ML-r2SCAN meta-GGA predicts that SnOS (C2/c) has a hole polaron mass of 2.44 m_e.
ML-HSE06 with spin–orbit coupling predicts that the GaSb/Al0.625Ga0.375As0.5625Sb0.4375 heterojunction, (001) orientation, at the in-plane lattice constant of In0.9375Al0.0625As has a predicted first layer's gap of 0.63 eV.
ML-r2SCAN meta-GGA gives Ca2YInO (P4/mmm, #123) a permittivity at 633 nm (ε1) of 5.6.
ML-r2SCAN meta-GGA gives Ba3Pd2Sn7 (Cmmm, #65) an interband ε2 (0.75 eV) of 45.6.
ML-r2SCAN+U gives BaCuRhO6 (P1, #1) a predicted least direct gap slope with log volume of 0.66 eV.
ML-r2SCAN+rVV10 gives BaY5Te6 (C2/m) an elastic constant (C12) of 32 GPa.
ML-r2SCAN meta-GGA gives Na4Ga3Ti3O12Cl (P-43n, #218) an electron polaron mass of 1.51 m_e.
ML-r2SCAN meta-GGA gives Fe9Al (P-1, #2) a Poisson ratio of 0.305.
ML-r2SCAN+U gives Co3(AsO4)2 (P21/c, #14) a predicted least direct gap slope with log volume of -0.68 eV.
ML-r2SCAN+rVV10 gives Sb6As4Se10S5 (R-3m, #166) an elastic constant (C13) of 18 GPa.
ML-r2SCAN meta-GGA gives BaSc2SiN4 (Cmcm, #63) an elastic constant (C44) of 91.3 GPa.
ML-r2SCAN meta-GGA predicts that CaCuGd(PO4)3 (Cmcm) has a log moment slope with log volume of 0.11.